Surrogate-model predictions

Q: What does ML-predicted HSE06 give for an oxygen interstitial beside yttrium substituting for hafnium in HfZrO4 (Pc) (an ordered alloy)?
A: The fixed-charge binding energy for Y_Hf(-1) + O_i(+2) → Y_Hf–O_i(+1) is 0.7 eV.

Task: estimate the estimated HSE06 result for an interstitial Li atom immediately neighbouring one Na atom in place of a host Si atom in α-quartz SiO2.
Answer: energy gain upon Na_Si(-3) + Li_i(+1) → Na_Si–Li_i(-2) 3.35 eV

Task: estimate the estimated HSE06 result for the V_Hf defect immediately neighbouring N at an interstitial site in monoclinic HfO2 (remark: shallow levels aren't counted).
Answer: transition level above valence band (+3/+1) 0.93 eV

Q: What does estimated HSE06 give for the nearest-neighbour configuration of the Ga-on-Ge substitution and a single Cd atom replacing Ge in SiGe, ordered as zinc blende (the real alloy is random) (remark: shallow levels aren't counted)?
A: The 0/-1 ionization level above the VBM is 0.11 eV.

Q: What does ML-HSE06 give for a vacancy on the C site beside Se on the Si site in 4H-SiC?
A: The binding energy (positive if they attract) (Fermi level at mid-gap) is 2.45 eV.

Q: What does ML-HSE06 give for S on the N sublattice directly beside substitutional Lu on the B site in cubic BN?
A: The neutral-state association energy is 0.02 eV.

Q: What does ML-HSE06 give for S replacing an O atom beside Mo in place of one Ga atom in beta-Ga2O3 (C2/m)?
A: The binding energy at E_F = the conduction band's bottom is 0.06 eV.

Q: What does estimated HSE06 give for Zr on La's site next to interstitial Cl in A-La2O3 (remark: shallow levels aren't counted)?
A: The position of the +1/0 level above the VBM is 2.48 eV.

Task: estimate the surrogate HSE06 result for the Na_Ga-Ti_Ga complex in wurtzite GaN (P63mc) (remark: shallow levels aren't counted).
Answer: location of ε(+1/0) above the valence band edge 0.21 eV

Q: What does ML-predicted HSE06 give for one H atom in an interstitial position directly beside the N interstitial in alpha-Al2O3 (remark: shallow levels aren't counted)?
A: The ε(+1/0) above the valence band maximum is 2.28 eV.

Q: What does estimated HSE06 give for the Sb_Ge-Li_i complex in diamond-cubic Ge (Fd-3m)?
A: The binding energy (positive if they attract) (between neutral defects) is -0.08 eV.

Task: estimate the ML-predicted HSE06 result for a nearest-neighbor pair of a Mn_i interstitial and a S atom occupying a C site in C (Fd-3m).
Answer: energy released by the reaction S_C(+2) + Mn_i(+2) → S_C–Mn_i(+4) -3.36 eV

Task: estimate the ML-HSE06 result for a complex of one H atom in an interstitial position and a single P atom replacing Si at nearest-neighbour separation in silicon.
Answer: binding energy of the complex formed via P_Si(+1) + H_i(-1) → P_Si–H_i(0) 0.95 eV

Q: What does ML-estimated HSE06 give for Y on Mo's site next to a vacancy of S in 2H-MoS2 (P63/mmc) (remark: shallow levels aren't counted)?
A: The ε(-1/-2) − E_V is 0.52 eV.

Q: What does ML-predicted HSE06 give for Br on F's site next to interstitial O in CaF2 (Fm-3m)?
A: The defect-pair binding energy for Br_F(+1) + O_i(+1) → Br_F–O_i(+2) is 1.43 eV.

Task: estimate the ML-HSE06 result for substitutional Si on the N site next to a single P atom replacing Al in wurtzite AlN (P63mc) (remark: shallow levels aren't counted).
Answer: -1/-3 level relative to the VBM 5.48 eV

Task: estimate the estimated HSE06 result for the Be_W-Nb_W complex in bulk 2H-WSe2.
Answer: binding energy (positive if they attract) (Be_W(0) + Nb_W(-1) + h⁺ → Be_W–Nb_W(0)) 0.5 eV

Task: estimate the ML-predicted HSE06 result for the nearest-neighbour pair of a vacancy left by a missing O atom and a single Cl atom replacing O in rock-salt MgO.
Answer: charge-neutral pair binding energy 0.31 eV

Task: estimate the surrogate HSE06 result for S_O bound to a nearest-neighbour O vacancy, q = +2 in BeO (wurtzite).
Answer: energy barrier for diffusion (excluding formation) 2.57 eV

Q: What does ML-estimated r2SCAN give for the +1 state of mobile interstitial Co in In2O3 (bixbyite)?
A: The migration energy is 0.83 eV.

Q: What does surrogate HSE06 give for La on Ge's site next to interstitial Mn in rutile GeO2 (P42/mnm) (remark: shallow levels aren't counted)?
A: The +1/0 level, VBM-referenced is 2.84 eV.

Task: estimate the ML-HSE06 result for an interstitial Ni atom directly beside Zr occupying one Ti site in anatase TiO2 (I41/amd).
Answer: pair binding energy at total charge +1 -0.05 eV

Task: estimate the ML-predicted r2SCAN result for the -1 state of N substituting As and migrating via a As vacancy in AlAs (zinc-blende).
Answer: migration barrier 2.95 eV

Q: What does surrogate HSE06 give for the nearest-neighbour configuration of substitutional Al on the Si site and a single Li interstitial in β-Si3N4 (P63/m)?
A: The binding energy (positive if they attract) (between neutral defects) is 5.33 eV.